* Sm3Lu4ScO16 (Pca2_1): ML-DFT (r2SCAN) (remark: without LO-TO splitting) highest optical phonon frequency at Γ 901 1/cm
* Cs2NaYBr6 (P2_1/c): ML-hybrid DFT (HSE06) predicted band gap 5.64 eV
* Ta3Fe7SiB9 (Cmcm): ML-DFT (r2SCAN) resistivity ρ at 300 K 50 μΩ-cm
* non-crystalline 66SiO2-34SrO (mol%): ML-DFT (r2SCAN) (remark: a learned potential made the glass) predicted band gap (tail states included) 4.31 eV
* CaZnSiO4(013) surface (Pnma): ML-DFT (r2SCAN) surface energy σ 1.04 J m⁻²
* non-crystalline Zr21Te79: ML-r²SCAN with HSE06's shift (remark: a learned potential made the glass; this method failed a lab check) predicted optical band gap (Tauc) 0.87 eV
* Ru deposited on BP(001): ML-DFT (r2SCAN) interfacial energy σ 1.56 J m⁻²
* Ga2Si4O11 (P-1), interstitial Ga: ML-r²SCAN+rVV10 with HSE06 band edges (remark: further charges may be stable) E(-/0) - E_VBM 4.72 eV
* BeBCN3 (P6_3/m): ML-DFT (r2SCAN) conduction-band effective mass 0.77 m₀
* Eu2MnZnGe2S8 (I-4m2): ML-DFT (r2SCAN) formation energy per atom -1.20 eV atom⁻¹
* Cu2CoCrO4 (P-3m1): ML-r²SCAN+U compression modulus 186 GPa
* In2RuGe2 (C2/m): ML-DFT (r2SCAN) plasma frequency 3.93 eV
* amorphous Fe56Ca32Zr12 oxide: ML-r²SCAN+rVV10 (remark: a learned potential made the glass) per-atom formation energy -2.68 eV atom⁻¹
* Ca2NTeO6 (P-1): ML-r²SCAN+U conduction-band effective mass 6.8 m₀
* C16H16N2O10Zn (P1), interstitial oxygen: an ML model of the study of a defect (r²SCAN, against HSE06's band edges) (remark: further charges may be stable) defect formation energy for a midgap Fermi level, minimized over the allowed atomic chemical potentials 1.89 eV
* YMgZrScC (P-3m1): ML-DFT (r2SCAN) formation energy per atom -0.37 eV atom⁻¹
* non-crystalline 26.6Al2O3-48.1SiO2-16.5SrO-8.9TiO2 (mol%): ML-DFT (r2SCAN) (remark: a learned potential made the glass) predicted band gap (tail states included) 3.48 eV
* Tl(0001) deposited on Mg-terminated KMgF3(001): ML-r²SCAN+rVV10 with HSE06 band edges Ec − EF at the interface 4.08 eV
* amorphous Hf95La3Ta2 oxide: ML-DFT (r2SCAN) (remark: a learned potential made the glass) low-frequency dielectric constant 19.5
* C22H24N4O4Zn (P-1): ML-r²SCAN+rVV10 hole mass 10.4 m₀
* chalcopyrite CaGeN2(001)/tetragonal LaOF(001) interface: ML-r²SCAN+rVV10 (remark: this method failed a lab check) ideal work of separation (W_sep) 1.76 J m⁻²
* Zn2OsF6 (Ibca): ML-DFT (r2SCAN) compression modulus 91 GPa
* YCuS2 (P2_12_12_1): ML-DFT (r2SCAN) formation energy per atom -1.57 eV atom⁻¹
* Pd(001) deposited on MoSi-terminated Mo3Si(001): ML-r²SCAN+rVV10 (remark: this method failed a lab check) separation work 4.55 J m⁻²
* non-crystalline Ga22As11Se67: ML-r²SCAN+rVV10 (remark: a learned potential made the glass) ρ 4.53 g/cm^3
* non-crystalline Si0.9Al0.1O1.187N0.509: ML-r²SCAN+rVV10 (remark: a learned potential made the glass) modulus of elasticity 122 GPa
* amorphous Ga73Te16Se11: ML-DFT (r2SCAN) (remark: a learned potential made the glass) low-frequency dielectric constant 18.9
* Y3Co2Ag (P4/mmm): ML-DFT (r2SCAN) predicted band gap 0.00 eV
* amorphous Se52Ga48 oxide: ML-DFT (r2SCAN) (remark: a learned potential made the glass) low-frequency dielectric constant 8.6
* Nb, dilute Ba impurity: ML-DFT (r2SCAN) solution enthalpy referenced to the pure solute element 4.02 eV
* non-crystalline 21.7Ga2O3-38.2SnO2-30.3SiO2-9.9Li2O (mol%): ML-r²SCAN+rVV10 (remark: a learned potential made the glass) ρ 4.64 g/cm^3
* AlBe/a-SiO2: ML-DFT (r2SCAN) (remark: a learned potential made the glass) work of separation W_sep without relaxation 1.14 J m⁻²